Estimates for ideal, clean interfaces

According to ML-predicted r2SCAN+rVV10, the β-Co(110)/Cr5B3(112) interface has an interface separation energy of 4.42 J m-2.
At the ML-predicted r2SCAN+rVV10 level, P4/nmm CaHBr(001) on P-1 CaGe2O5(010) shows an interface separation energy of 0.39 J m-2.
At the ML-predicted r2SCAN+rVV10 level, the TiAl(001)/CoB(210) interface shows an interface separation energy of 5.16 J m-2.
At the ML-predicted r2SCAN+rVV10 level, the TiSi2(010) [Cmcm]/PbTe(100) interface (remark: this method failed a lab check: work of separation) shows an interface separation energy of 1.31 J m-2.
According to ML-predicted r2SCAN+rVV10, the ZrTe(11-20)/AuZn(111) interface has an interface separation energy of 1.75 J m-2.
According to ML-predicted r2SCAN+rVV10, the K(111)/CaCrO4(100) interface (remark: this method failed a lab check: work of separation) has an interface separation energy of 1.03 J m-2.
At the ML-predicted r2SCAN+rVV10 level, the Nb2C(100)/W5Si3(100) interface shows an interface separation energy of 3.3 J m-2.
According to ML-predicted r2SCAN+rVV10, the FeRh(100)/CoSi(100) interface has an interface separation energy of 4.16 J m-2.
According to ML-predicted r2SCAN+rVV10, Fd-3m LiZn(111) on F-43m GaSb(111)A (remark: this method failed a lab check: work of separation) has an interface separation energy of 1.43 J m-2.
At the ML-predicted r2SCAN+rVV10 level, the Nb(100)/TiSe2(0001) interface shows an interface separation energy of 2.47 J m-2.
At the ML-predicted r2SCAN+rVV10 level, the Ta(110)/Mo3B2(201) interface shows an interface separation energy of 5.21 J m-2.
At the ML-predicted r2SCAN+rVV10 level, P6/mmm YCu5(0001) on P63/mcm Y5Ge3(10-10) shows an interface separation energy of 2.64 J m-2.
At the ML-predicted r2SCAN+rVV10 level, the Au(100)/B13C2(0001) interface shows an interface separation energy of 2.76 J m-2.
According to ML-predicted r2SCAN+rVV10, the rhombohedral InSe(0001)/InS(101) interface has an interface separation energy of 0.27 J m-2.
According to ML-predicted r2SCAN+rVV10, Mg(0001) bonded to litharge-type PbO(001) (remark: this method failed a lab check: a work of adhesion's change between two substrates) has a work of interfacial separation per unit area of 0.32 J m-2.
At the ML-predicted r2SCAN+rVV10 level, the BaZrO3(100)/SnF4(001) interface shows an interface separation energy of 0.58 J m-2.
At the ML-predicted r2SCAN+rVV10 level, CoAl(110) bonded to fluorite-type CoSi2(110) (remark: this method has passed no lab check, and failed one on pairs that react) shows a work of interfacial separation per unit area of 3.78 J m-2.
At the ML-predicted r2SCAN+rVV10 level, the Ti2AlN(10-10)/InVO4(010) interface (remark: this method failed a lab check: work of separation) shows an interface separation energy of 1.88 J m-2.
According to ML-predicted r2SCAN+rVV10, CuZn(110) bonded to niobium monoxide-type NbO(110) (remark: this method has passed no lab check, and failed one on pairs that react) has a work of interfacial separation per unit area of 2.44 J m-2.
At the ML-predicted r2SCAN+rVV10 level, the ThRh3(111)/LaH2(111) interface shows an interface separation energy of 2.64 J m-2.
At the ML-predicted r2SCAN+rVV10 level, the TiSi(110)/RbSmO2(10-14) interface (remark: this method failed a lab check: work of separation) shows an interface separation energy of 1.03 J m-2.
According to ML-predicted r2SCAN+rVV10, P63/mcm Hf5Al3N(0001) on I4/mmm MoSi2(110) has an interface separation energy of 3.59 J m-2.
According to ML-predicted r2SCAN+rVV10, the PrH2(111)/cubic C(111) interface (remark: this method failed a lab check: work of separation) has an interface separation energy of 3.56 J m-2.
According to ML-predicted r2SCAN+rVV10, the LuN(100)/polar orthorhombic ZrO2(100) interface has an interface separation energy of 1.61 J m-2.
At the ML-predicted r2SCAN+rVV10 level, Ga(010) bonded to Si3N4(10−10) (β-silicon nitride type) (remark: this method failed its lab check) shows a work of interfacial separation per unit area of 1.78 J m-2.
According to ML-predicted r2SCAN+rVV10, Pm-3m Sr3SnO(100) on P-3m1 CaMg2As2(0001) (remark: this method failed a lab check: work of separation) has an interface separation energy of 1.07 J m-2.
According to ML-predicted r2SCAN+rVV10, the Au(100)/AlSb(100) interface (remark: this method failed a lab check: work of separation) has an interface separation energy of 1.85 J m-2.
At the ML-predicted r2SCAN+rVV10 level, the NaBr(100)/Ca2PI(10-14) interface shows an interface separation energy of 0.27 J m-2.
At the ML-predicted r2SCAN+rVV10 level, the VN(100)/Mg2Si(110) interface (remark: this method failed a lab check: work of separation) shows an interface separation energy of 1.14 J m-2.
At the ML-predicted r2SCAN+rVV10 level, the Nb5B6(010)/In(001) interface shows an interface separation energy of 3.34 J m-2.
According to ML-predicted r2SCAN+rVV10, Cmc21 SrBi2Ta2O9(100) on Pmc21 InGaN2(010) [wurtzite (10-10)] has an interface separation energy of 1.5 J m-2.
At the ML-predicted r2SCAN+rVV10 level, the MnGa(001)/LaAsTe(001) interface (remark: this method failed a lab check: work of separation) shows an interface separation energy of 1.79 J m-2.